Estimates, from a fitted model

# ML-estimated highest zone-centre phonon frequency [meV]; ML-estimated nanoindentation hardness [GPa]; ML-estimated melting point [kelvins]; ML-estimated Young's modulus [GPa]; ML-estimated average volume per atom [Å³]
rhodium sulfide Rh3S2 (R32, rhombohedral) 49.9, 5.0, 1500, 167, 14.93
nickel iron tantalum oxide Ni2FeTaO6 (R3, rhombohedral) 94.2, 9, 1900, 227, 10.37
Ti2SeB 75.6, 10, 2100, 232, 14.15
SrMo3WS10 61.2, 3.8, 1400, 73, 20.3
Tb2Se3AgCl 28.6, 2.0, 1400, 58, 25.4
CaGe2As2 31.4, 4.2, 1200, 89, 22.5
cesium nitride CsN 161, 1.0, 650, 16.4, 30.8
HPt2 77.2, 3.3, 1200, 143, 11.07
YbCo2O5 89.4, 10, 1700, 175, 10.86
Ag2MnGeS4 (Pmn2_1, orthorhombic) 49.3, 1.9, 1100, 46.5, 22.0
HNa(CN)2 391, 0.9, 370, 17.5, 14.32
LiCoGe 48.3, 4.5, 1100, 101, 13.86
zinc tantalum oxide Zn4Ta2O9 101, 7.5, 1700, 150, 11.49
strontium lead sulfide SrPb2S4 39.8, 1.2, 1100, 51, 25.7
sodium indium hydride NaInH4 (P2_1/c, monoclinic) 213, 1.0, 390, 18.2, 14.56
CrCu(SbPt3)2 30.3, 3.5, 1400, 160, 16.06
SnHg2CN4 219, 3.5, 960, 59, 15.65
Co(ScF4)F 78.3, 3.6, 1300, 89, 13.83
NdFeP0.05As0.95O 59.1, 5.2, 1800, 123, 16.87
Pcca BaAsTeO4F 102, 3.3, 1200, 65, 16.38
Sb0.03Ta0.97Te2 27.7, 1.9, 1600, 58, 26.5
LaHSe2O8 183, 2.9, 960, 66, 13.33
lithium neodymium oxide LiNdO2 68.5, 5.6, 1900, 136, 12.90
AsSnBr 27.6, 1.2, 650, 36.0, 28.3